hexagonal ScAsO3 (P6322) by ML-DFT-HSE06 => estimated energy gap 4.37 eV
tetragonal LaIrAlSi2 (I-4m2) by ML-DFT-HSE06 => estimated energy gap 0.00 eV
RaRh2O6 (P-31m) by ML-DFT-HSE06 => estimated energy gap 1.00 eV
monoclinic CsBaYCl6 (C2) by ML-DFT-HSE06 => estimated energy gap 6.52 eV
Cs3InSbAs (Ima2) by ML-G0W0 with spin-orbit coupling => estimated energy gap 1.45 eV
Cd24Zn7CoO32 (Cm) by ML-DFT-HSE06 => estimated energy gap 0.87 eV
Ta12SnPb16O49 (I4/mcm) by ML-DFT-HSE06 => estimated energy gap 2.59 eV
rhombohedral HfSeS (R3m) by ML-DFT-HSE06 => estimated energy gap 1.39 eV
InGaCu4Se2S4 (R-3) by ML-DFT-HSE06 => estimated energy gap 0.00 eV
rhombohedral Tl2YGaI6 (R3) by ML-DFT-HSE06 => estimated energy gap 3.08 eV
tetragonal RbAg5Te3 (P42/mnm) by ML-DFT-HSE06 => estimated energy gap 0.39 eV
Li3Ca2PaS6 (C2/m) by ML-DFT-HSE06 => estimated energy gap 3.27 eV
triclinic Mn3Ce3Zr2O16 (P1) by ML-DFT-HSE06 => estimated energy gap 2.71 eV
orthorhombic trizinc diphosphide (C222) by an ML model of an optimally tuned hybrid with spin-orbit coupling => estimated energy gap 1.12 eV
Cd6(SeH)Se5Cl (P21/m) by ML-HSE06+D3 => estimated energy gap 1.87 eV
monoclinic Hf8Zr3SiO24 (C2/c) by ML-DFT-HSE06 => estimated energy gap 5.71 eV
KSbS2 (C2/c) by ML-DFT-HSE06 => estimated energy gap 2.15 eV
monoclinic FrEuPS4 (P21/m) by ML-DFT-HSE06 => estimated energy gap 2.20 eV
rhombohedral MgBeTe2 (R-3m) by ML-DFT-HSE06 => estimated energy gap 0.96 eV
orthorhombic neodymium orthotantalate (Cmc21) by ML-DFT-HSE06 (remark: 4f levels left out) => estimated energy gap 5.06 eV
orthorhombic CeInS3 (Pmc21) by ML-DFT-HSE06 => estimated energy gap 1.96 eV
monoclinic LaSc3Te6 (C2/m) by ML-DFT-HSE06 => estimated energy gap 0.94 eV
Ba7MgZr6Si6O32 (P21/c) by ML-DD-r2SCANH with spin-orbit coupling => estimated energy gap 7.20 eV
Rb3La2AuS4 (P21/m) by ML-DD-r2SCANH with spin-orbit coupling => estimated energy gap 1.87 eV